Approximate values from a learned model (not first-principles results):

Zn4ScLa3 in P4/mmm was studied in ML-DFT (r2SCAN), where its shear modulus of elasticity equals 27.3 GPa.
Within ML-hybrid DFT (HSE06), a Tl2Cs3H9(10-10) slab in R-3c (from the bulk band edges) is found to have an ionization energy of 4.72 eV.